Predictions of a model fitted to DFT for real and hypothetical materials (not simulated directly).

At the ML-r2SCAN meta-GGA level, Ca2Nb4O7 [I4/mmm] shows an elastic shear modulus of 85 GPa.

According to ML-r2SCAN+U, CaMo3Si4O12 [#5] has an elastic shear modulus of 58 GPa.

At the ML-r2SCAN meta-GGA level, Y3CGe [Cmcm] shows an elastic shear modulus of 53 GPa.

According to ML-r2SCAN meta-GGA, ScAsO3 [C2/c] has an elastic shear modulus of 49 GPa.